None of the values below was calculated or measured; each is a machine-learned estimate of what the named method would yield. Some random noise has been added.

For the binding energy (neutral pair relative to its separate neutral parts, positive if bound) of the 1NN complex of Ru occupying one Si site with a single N atom replacing Si in silicon, ML-predicted HSE06 yields about 2.0 eV.
This section concerns Pd at an interstitial site directly beside P at a site normally held by Si in silicon (remark: all defects neutral), whose defect-defect binding energy in ML-predicted HSE06 is 0.89 eV.
In the case of the nearest-neighbour configuration of the vanadium interstitial and Be on the Si sublattice in silicon, the binding energy (energy released when two neutral defects form a neutral pair) from ML-predicted HSE06 is 2.13 eV.
For an extra Hf atom between lattice sites immediately neighbouring Pd at a site normally held by Ge in Ge, ML-predicted HSE06 gives the pair dissociation energy (energy needed to split the neutral pair into isolated neutral defects) as about 2.3 eV.
